# Surrogate-model predictions

## wurtz-kesterite Ag₂CdSnS₄(100) surface
ML-r²SCAN results
surface formation energy: 0.31 J m-2

## gadolinium gallium oxide (Gd₃GaO₆) (space group R3̄, #148), (202̄5) slab
ML-r²SCAN results
surface formation energy: 1.19 J m-2